Estimated by a model fitted to DFT

P4/mmm CuAu(001) on Fm-3m GeTe(100); ML-predicted r²SCAN+rVV10 (remark: this method failed a lab check: work of separation); work of interfacial separation: 1.92 J/m^2
tetragonal CuAl$_{2}$(101) covered by hexagonal MoP(10$\bar{1}$0); ML-predicted r²SCAN+rVV10; work of interfacial separation: 2.12 J/m^2